# Predictions of a model fitted to DFT for materials that may not exist

According to ML-DFT (r2SCAN), one cobalt and one carbon atom with their lattice sites swapped in Pr3CoC4 (C2/m, monoclinic) (charge: 0) has an energy to exchange two nearby atoms of 2.36 eV.

At the ML-r2SCAN+U level, one calcium and one manganese atom with their lattice sites swapped in Ca3MnGa2MoO10 (P-3m1, trigonal) (charge: 0) shows an energy to exchange two nearby atoms of 1.01 eV.